Machine-learning estimates for materials that may not exist (not simulated directly)

| Formula | Space group | Functional | Result |
|---|---|---|---|
| chalcopyrite ZnSnSb<sub>2</sub>(110) on top of orthorhombic perovskite NaMgF<sub>3</sub>(001) | - | ML-r2SCAN+rVV10 with HSE06 band edges | valence band lineup (ZnSnSb<sub>2</sub> measured from NaMgF<sub>3</sub>) 6.29 eV |
| (11-1) Fe<sub>5</sub>Rh surface | C2/m | ML-DFT (r2SCAN) | work function Φ 4.01 eV |